Ag₂Pt₂O₇ (111) in Fd3̄m by ML-DFT-r2SCAN => work function 6.4 eV
amorphous Ge17Ga9As6Te60Se8 by ML-r2SCAN+D3 (remark: a learned potential made the glass) => formation energy E_f 0.0 eV per atom
P42/mnm TaO2(110) on P213 RuSi(100) by ML-r2SCAN+rVV10 with HSE06 band edges (remark: this method failed a lab check) => n-type barrier height 0.5 eV
glassy (Ga₀.₅₅In₀.₄₅)₂O₃ by ML-r2SCAN+rVV10 (remark: a learned potential made the glass) => ΔE_f -1.9 eV per atom
Ag(111) [Fm3̄m] deposited on KMgH₃(110) [Pm3̄m] by ML-r2SCAN+rVV10 with HSE06 band edges (remark: this method failed a lab check) => n-type barrier height 0.8 eV
In0.3125Ga0.6875As0.75Sb0.25/AlAs0.9375Sb0.0625 on GaAs(001) by ML-HSE06 + spin-orbit coupling (remark: this method failed a lab check) => conduction band discontinuity ΔE_c (positive if higher in AlAs₀.₉₃₇₅Sb₀.₀₆₂₅) 0.3 eV
glassy sodium zirconium oxide (Zr/(Na+Zr) = 0.23) by ML-r2SCAN+rVV10 (remark: a learned potential made the glass) => ΔE_f -2.4 eV per atom
Cu48Sn15As in Fmm2 by ML-DFT-r2SCAN => bulk modulus K 125 GPa
amorphous Si74Mo26 oxynitride with 19% N by ML-DFT-r2SCAN (remark: a learned potential made the glass) => ε_s 6.7
Sr₃InAlO₆ (112̄0) in R3̄c by ML-DFT-r2SCAN => IP 3.7 eV
glassy Si-Al-Ca-O-N (cation ratio Si:Al:Ca = 65:30:5, N/(N+O) = 0.18) by ML-r2SCAN+rVV10 (remark: a learned potential made the glass) => mass per unit volume 2.6 g cm⁻³
Cs₄CuGaTe₄ in P4̄2m by ML-DFT-r2SCAN => orientation-averaged linear expansion coefficient α(300 K) 25 ppm/°C
monolayer MoS2 on Re(10-10) by ML-r2SCAN+rVV10 with HSE06 band edges (remark: this method failed a lab check) => n-type barrier height 0.7 eV
CoV₃ in P6̄m2 by ML-DFT-r2SCAN => shear modulus 83 GPa
LaY gate on a-HfO₂ by ML-DFT-r2SCAN (remark: a learned potential made the glass; this method failed a lab check) => effective work function 3.3 eV
Ba₆HfO₈ in Fm3̄m by ML-DFT-r2SCAN => hole mass 1.6 m₀
In₀.₆₂₅Ga₀.₃₇₅As₀.₃₇₅P₀.₆₂₅/In₀.₂₅Al₀.₇₅As heterostructure on InAs(001) by ML-HSE06 + spin-orbit coupling (remark: this method failed a lab check) => valence band discontinuity ΔE_v (positive if higher in In₀.₆₂₅Ga₀.₃₇₅As₀.₃₇₅P₀.₆₂₅) 0.1 eV
NiSi₂(110)/PdSe₂ monolayer contact by ML-r2SCAN+rVV10 with HSE06 band edges (remark: this method failed a lab check) => n-type barrier height 1.0 eV
Ni host with Ge solute at T = 800 K by ML-DFT-r2SCAN => free energy of solute segregation to grain boundaries -0.4 eV
LiPuH₆ in C2/m by ML-r2SCAN+rVV10 => formation energy -0.4 eV per atom
Bi₅Sb₂O₁₂ in C2/m, neutral oxygen vacancy, O-rich by ML-r2SCAN+rVV10 => E_f 2.1 eV
InP/In₀.₉₃₇₅Ga₀.₀₆₂₅As₀.₅₆₂₅P₀.₄₃₇₅ heterostructure on GaAs(001) by ML-HSE06 + spin-orbit coupling (remark: this method failed a lab check) => valence band discontinuity ΔE_v (positive if higher in InP) -0.4 eV
ordered Hf₀.₅Ti₀.₅C (110) in P4/mmm by ML-DFT-r2SCAN => r²SCAN adsorption energy of H₂O -0.6 eV
Ba3CaSb2O9 in C2/c, Fe on Ca's site by ML-r2SCAN with HSE06 band edges (remark: further charges may be stable) => donor level (+1/0) above E_v 3.0 eV
glassy Ga–Si–Se–S (14 at.% Ga, 16 at.% Si, 57 at.% Se and 13 at.% S) by an ML model of a learned potential => density (d) 3.5 g cm⁻³
SrCaAu6 in Pm-3 by ML-DFT-r2SCAN => shear modulus 19 GPa
SrGaF₅ in P2₁2₁2₁ by ML-DFT-r2SCAN => hole mass 19 m₀
Y₂Si₂O₇ (yttrium pyrosilicate) in C2/m, chlorine-for-oxygen substitution by ML-r2SCAN with HSE06 band edges (remark: further charges may be stable) => acceptor level (0/-1) above E_v 5.6 eV
ZnS(001)–RhO₂ interface by ML-r2SCAN with HSE06 band edges (remark: this method failed a lab check) => n-type barrier height 2.5 eV
Nb in Im-3m, dilute Ta solute by ML-DFT-r2SCAN => dissolution energy from the elemental solute 0.0 eV
Cu₂HgIn₂S₅ in Cm, hydrogen interstitial, in the growth that favours it most by ML-r2SCAN with HSE06 band edges (remark: further charges may be stable) => defect formation enthalpy with the Fermi energy at midgap 1.1 eV
LiMnTeS₆ in P312 by ML-DFT-HSE06 => predicted bandgap 0.0 eV